Approximate values from a learned model for real and hypothetical materials (not simulated directly)

ML-r²SCAN predicts that BaCaP6O17 in P-1 has a Young's modulus of 61 GPa.